# Values estimated by a neural network

When Zn₃O₂Cl₂ [P2₁/c] is calculated with ML-r²SCAN, the static εr is 10.
We ran ML-r²SCAN on Tm₄Al₄C₉ [P-42₁m] and found that its static εr is 25.
When Ba2V3O9 [P21] is calculated with ML-PBEsol+U, the static εr is 14.
We ran ML-r2SCANh on Y2CdTiO6 [P21/c] and found that its static εr is 31.